Estimates, from a fitted model

% Nb2Ni3O8: ML-estimated polycrystalline bulk modulus = 186 GPa
% Sn2Au0.16Co0.84: ML-estimated formation enthalpy = -0.43 eV/atom
% IrNdSn (I41md): ML-estimated lattice constant c = 5.15 Angstrom
% CaCrPtSn (space group Pm-3n): ML-estimated lattice constant a = 5.964 Angstrom